{"compound": "Ba3SrNb2O9", "space_group": "P-3m1", "method": "ML-r2SCANh", "electronic permittivity": 4.11}
{"compound": "K3Na2Sb3O10", "space_group": "P1", "method": "ML-HSE06", "electronic permittivity": 2.83}
{"compound": "GdBi2O4F", "space_group": "P4/mmm", "method": "ML-HSE06", "electronic permittivity": 4.78}
{"compound": "ordered ZnAl1.5In0.5O4", "space_group": "R-3m", "method": "ML-r2SCAN+U and HSE06", "electronic permittivity": 3.32}
{"compound": "ordered Cs1.5Na0.5BeCl4", "space_group": "P-3m1", "method": "ML-r2SCAN", "electronic permittivity by r2SCAN": 2.53}
{"compound": "La2Si3O9", "space_group": "I4_1/acd", "method": "ML-r2SCAN", "electronic permittivity": 3.28}
{"compound": "Hf3AlGa5GeO17", "space_group": "P2_1/c", "method": "ML-HSE06", "electronic permittivity": 3.70}
{"compound": "Ge3Se4", "space_group": "P212121", "method": "ML-HSE06", "electronic permittivity": 9.4}
{"compound": "SrLaAgSe3", "space_group": "Cmcm", "method": "ML-r2SCAN and r2SCAN+rVV10", "electronic permittivity": 6.53}
{"compound": "KTb2CuS4", "space_group": "Cmcm", "method": "ML-r2SCAN", "electronic permittivity by r2SCAN": 5.90}
{"compound": "Mg2Nb2Cu2O9", "space_group": "C2/m", "method": "ML-HSE06", "electronic permittivity": 4.05}
{"compound": "TmLiTe2", "space_group": "P3m1", "method": "ML-r2SCAN", "electronic permittivity by r2SCAN": 6.47}
{"compound": "GaScF6", "space_group": "P312", "method": "ML-r2SCAN", "electronic permittivity by r2SCAN": 2.19}
{"compound": "ordered Rb0.5Na0.5SbBrF3", "space_group": "P2_1/c", "method": "ML-r2SCAN", "electronic permittivity by r2SCAN": 2.75}
{"compound": "Li6VO5Cl", "space_group": "F-43m", "method": "ML-HSE06, on the structure from r2SCAN", "electronic permittivity in HSE06": 2.76}
{"compound": "Mn12Co2Sb6O31", "space_group": "P3c1", "method": "ML-HSE06", "electronic permittivity": 4.28}
{"compound": "Cs7NaTlInSb4", "space_group": "C2/m", "method": "ML-HSE06", "electronic permittivity": 6.62}
{"compound": "NaLaPaHO4", "space_group": "C2/c", "method": "ML-HSE06", "electronic permittivity": 3.78}
{"compound": "LaYBi6O12", "space_group": "Pm", "method": "ML-PBEsol+U", "electronic permittivity": 6.25}
{"compound": "MgV4O10", "space_group": "Amm2", "method": "ML-r2SCAN+U and HSE06", "electronic permittivity": 3.65}
{"compound": "CaSc2S2Se2", "space_group": "P2/m", "method": "ML-r2SCAN and r2SCAN+rVV10", "electronic permittivity": 6.64}
{"compound": "LaY3O6", "space_group": "Ia-3", "method": "ML-r2SCAN", "electronic permittivity by r2SCAN": 3.85}
{"compound": "Th2HfO6", "space_group": "P-3m1", "method": "ML-r2SCAN", "electronic permittivity by r2SCAN": 4.68}
{"compound": "C12H12Na2O14Rb2", "space_group": "P-1", "method": "ML-HSE06", "electronic permittivity": 2.35}